Estimates, from a fitted model

compound | ML-estimated average volume per atom [Å³]
Hf0.9Nb0.1SeSi = 18.2
RbHoH2S2O9 (space group P21/c) = 13.2
CaTiCdO4 = 12.4
GeWO5 = 13.5
K2NiSe2O8 = 15.3
Cd3Dy4O9 = 14.6
Ga3Te3Br = 31
Mo2S3O12 = 14.6